| formula | method | remark | ideal work of separation (W_sep) [J/m2] |
|---|---|---|---|
| Sb(0001) on a CaTiO3(001) substrate | ML-r2SCAN+rVV10 | this method failed a lab check | 0.31 |